# Surrogate-model predictions for known or invented materials

Calculations on a Ba3Sc2O5S(201) slab (P4/mmm) with an ML model of the study of adsorption in HSE06 (starting from r2SCAN's structures) yield an adsorption energy of H by HSE06 of -0.12 eV.
With an ML model of the study of adsorption in HSE06+D4 (starting from r2SCAN's structures), we obtain for a HfTiP(100) slab (Cmmm) an adsorption energy of H by HSE06+D4 of -1.44 eV.
With ML-RPBE, we obtain for a K3Ca2Mg2In4OsO14(100) slab (P21/m) an adsorption energy of O by RPBE of 2.04 eV.
With ML-r2SCAN meta-GGA, we obtain for an IrPt2B2(10-14) slab (R3m) an adsorption energy of NH3 by r2SCAN of -1.40 eV.
Calculations on an Ir4Ga(001) slab (I4/mmm) with ML-RPBE yield an adsorption energy of CO by RPBE of -0.75 eV.
With ML-RPBE, we obtain for a Mg3InGaO6(11-20) slab (R3m) an adsorption energy of N by RPBE of 2.28 eV.
Calculations on an Al13Au3(001) slab (Amm2) with ML-r2SCAN meta-GGA yield an adsorption energy of H2O by r2SCAN of -0.51 eV.
With ML-RPBE, we obtain for a Zr5Al3In(10-10) slab (P63/mcm) an adsorption energy of CO by RPBE of -2.15 eV.
With ML-RPBE, we obtain for the (221) surface of NiAu3 (Pm-3m) an adsorption energy of S by RPBE of -0.78 eV.
With ML-BEEF-vdW, on RPBE's structures, we obtain for an AcNi2Si2(001) slab (I4/mmm) an adsorption energy of H by BEEF-vdW of -0.23 eV.
Calculations on a NdNi3S4(211) slab (Pm-3n) with ML-r2SCAN meta-GGA yield an adsorption energy of O by r2SCAN of 0.58 eV.
Calculations on an InCu3(210) slab (Pm-3m) with ML-r2SCAN meta-GGA yield an adsorption energy of F by r2SCAN of -0.62 eV.
Calculations on a LiY3N2(10-10) slab (P63/mmc) with ML-RPBE yield an adsorption energy of C by RPBE of 2.05 eV.
Calculations on a Zr6NH2(10-10) slab (P-62m) with ML-r2SCAN meta-GGA yield an adsorption energy of H by r2SCAN of -1.27 eV.
Calculations on the (001) surface of HfNi6Al (P4/mmm) with ML-RPBE yield an adsorption energy of OH by RPBE of -0.51 eV.
Calculations on a NaInTe2(101) slab (I4/mcm) with ML-RPBE yield an adsorption energy of H by RPBE of 0.90 eV.
With ML-r2SCAN meta-GGA, we obtain for the (0001) surface of CsPd15Se2 (P-3) an adsorption energy of S by r2SCAN of -0.40 eV.
With ML-r2SCAN meta-GGA, we obtain for a Ta2TeS6(0001) slab (P-3m1) an adsorption energy of OH by r2SCAN of 1.06 eV.
With ML-RPBE, we obtain for the (111) surface of Y3Al (Pm-3m) an adsorption energy of CO by RPBE of -2.20 eV.
With ML-RPBE, we obtain for a Pt2Sb(001) slab (I4/mmm) an adsorption energy of N by RPBE of 1.57 eV.
With ML-RPBE, we obtain for a MnZr3(110) slab (Fm-3m) an adsorption energy of H by RPBE of -0.88 eV.
With an ML model of the study of adsorption in HSE06+D4 (starting from r2SCAN's structures), we obtain for a MnGe2(20-1) slab (C2/m) an adsorption energy of O by HSE06+D4 of 0.22 eV.
With an ML model of the study of adsorption in HSE06 (starting from r2SCAN's structures), we obtain for a SnAg(010) slab (Cmmm) an adsorption energy of CO by HSE06 of -0.04 eV.
With ML-RPBE, we obtain for a PuZr6Co3Si4(10-11) slab (P-62m) an adsorption energy of H by RPBE of -1.00 eV.
Calculations on a Ta4Al3Ga8H(201) slab (P4/mmm) with ML-RPBE yield an adsorption energy of O by RPBE of -1.14 eV.
With ML-RPBE, we obtain for an IrAs2(001) slab (C2/m) an adsorption energy of H by RPBE of -0.30 eV.
Calculations on a SrCa3Fe3Ni9(0001) slab (R-3m) with an ML model of the study of adsorption in HSE06 (starting from r2SCAN's structures) yield an adsorption energy of OH by HSE06 of -1.43 eV.
With an ML model of the study of adsorption in HSE06+D4 (starting from r2SCAN's structures), we obtain for the (0001) surface of Sc2Te3 (R-3m) an adsorption energy of CO by HSE06+D4 of -0.24 eV.
With an ML model of the study of adsorption in HSE06+D4 (starting from r2SCAN's structures), we obtain for a VFe14Si(011) slab (Pmmm) an adsorption energy of O by HSE06+D4 of -1.50 eV.
With an ML model of the study of adsorption in HSE06+D4 (starting from r2SCAN's structures), we obtain for a NbNiPo2Ge5(201) slab (Cmme) an adsorption energy of H by HSE06+D4 of -0.17 eV.
Calculations on a HfTaNb6(140) slab (Amm2) with ML-RPBE yield an adsorption energy of CO by RPBE of -2.50 eV.
Calculations on an AgAu6Zn5(101) slab (Cmmm) with ML-BEEF-vdW, on RPBE's structures yield an adsorption energy of H by BEEF-vdW of 0.26 eV.